Machine-learning estimates, not calculations

At the ML-r²SCAN+rVV10 level, LaZn5(10-10)/MoGe2(001) shows an interface separation energy of 2.84 J/m2. At the ML-r²SCAN+rVV10 level, TaO2(101)/LaFeO3(110) (remark: this method failed a lab check: work of separation) shows an interface separation energy of 2.39 J/m2. According to ML-r²SCAN+rVV10, AgCuS(100)/Li3Sb(111) has an interface separation energy of 0.7 J/m2. At the ML-r²SCAN+rVV10 level, Pbcn FeAl3Si2(100) on Pnma GaO2H(100) (remark: this method failed a lab check: work of separation) shows an interface separation energy of 1.18 J/m2. According to ML-r²SCAN+rVV10, NdZn(110)/As2Te3(201) (remark: this method failed a lab check: work of separation) has an interface separation energy of 1.78 J/m2. According to ML-r²SCAN+rVV10, Cu2ZnSiS4(010)/ZnAl2S4(111) has an interface separation energy of 0.89 J/m2. According to ML-r²SCAN+rVV10, AgCuS(001)/CaI2(0001) has an interface separation energy of 0.24 J/m2. At the ML-r²SCAN+rVV10 level, R-3 BaSnF6(11-20) on I4/mmm Ca2ZnN2(001) shows an interface separation energy of 0.67 J/m2. At the ML-r²SCAN+rVV10 level, Cd(0001)/CaMoO4(001) (remark: this method failed a lab check: work of separation) shows an interface separation energy of 0.47 J/m2. At the ML-r²SCAN+rVV10 level, Cmcm CaAg(010) on Fm-3m Ir(111) shows an interface separation energy of 2.94 J/m2. According to ML-r²SCAN+rVV10, YbIn(110)/Ni(110) has an interface separation energy of 2.97 J/m2. According to ML-r²SCAN+rVV10, I4/m Ti5Te4(100) on Pm-3m TmIn3(110) has an interface separation energy of 1 J/m2. According to ML-r²SCAN+rVV10, tetragonal MoO2(101)/Nb2C(100) has an interface separation energy of 3.75 J/m2. At the ML-r²SCAN+rVV10 level, Ti6O(10-10)/W2C(010) shows an interface separation energy of 6.85 J/m2. At the ML-r²SCAN+rVV10 level, body-centered cubic W(110)/Ti2InN(10-10) shows an interface separation energy of 2.48 J/m2. According to ML-r²SCAN+rVV10, I4/mmm Y2BiO2(103) on I4/mmm MoSi2(101) has an interface separation energy of 1.55 J/m2. According to ML-r²SCAN+rVV10, P6/mmm ScB2(10-11) on P42/mnm GeO2(100) (remark: this method failed a lab check: work of separation) has an interface separation energy of 2.19 J/m2. According to ML-r²SCAN+rVV10, Pm-3m Sc3InN(110) on P6/mmm NbB2(10-11) has an interface separation energy of 2.6 J/m2. According to ML-r²SCAN+rVV10, Nb5B6(010)/Mo(110) has an interface separation energy of 4.84 J/m2. According to ML-r²SCAN+rVV10, VIr3(111)/HfIr3(100) has an interface separation energy of 5.5 J/m2. At the ML-r²SCAN+rVV10 level, Co2FeGa(111)/YZn(110) shows an interface separation energy of 3.79 J/m2. At the ML-r²SCAN+rVV10 level, FeAl3Si2(001)/CdZnTe2(001) [zincblende (100)] (remark: this method failed a lab check: work of separation) shows an interface separation energy of 1.41 J/m2. At the ML-r²SCAN+rVV10 level, P63/mmc Cr2AlC(0001) on P-3m1 CaZn2As2(0001) (remark: this method failed a lab check: work of separation) shows an interface separation energy of 2.62 J/m2. At the ML-r²SCAN+rVV10 level, RuO2(100)/Ta5B6(010) shows an interface separation energy of 3.66 J/m2. At the ML-r²SCAN+rVV10 level, the TiAl-terminated Ti3AlN(001)/RuAl(110) interface (remark: this method has passed no lab check, and failed one on pairs that react) shows a work of interfacial separation per unit area of 4.02 J/m2. At the ML-r²SCAN+rVV10 level, TiSi2(010) [Fddd]/TiB(210) shows an interface separation energy of 3.97 J/m2. At the ML-r²SCAN+rVV10 level, V2C(010)/NbGe2(0001) shows an interface separation energy of 4.23 J/m2. According to ML-r²SCAN+rVV10, V3Si(111)/Na2O(111) (remark: this method failed a lab check: work of separation) has an interface separation energy of 1.89 J/m2. According to ML-r²SCAN+rVV10, Cmcm ScGe2(010) on Pmmn RuB2(100) has an interface separation energy of 2.77 J/m2. At the ML-r²SCAN+rVV10 level, IrGe(001)/VRh3(110) shows an interface separation energy of 3.89 J/m2. According to ML-r²SCAN+rVV10, TbZn(110)/Si2N2O(100) (remark: this method failed a lab check: work of separation) has an interface separation energy of 3.05 J/m2. According to ML-r²SCAN+rVV10, trigonal Pr2O3(0001)/GaP(111)A has an interface separation energy of 1.43 J/m2.